compound & functional & remark & form. energy [eV/atom] \\
\hline
amorphous Si70Al30 oxynitride with 26% N & ML-r2SCAN & a learned potential made the glass & -2.4 \\
glassy Si-La-Sc-O-N (cation ratio Si:La:Sc = 54:38:8, N/(N+O) = 0.12) & ML-r2SCAN & a learned potential made the glass & -3.1 \\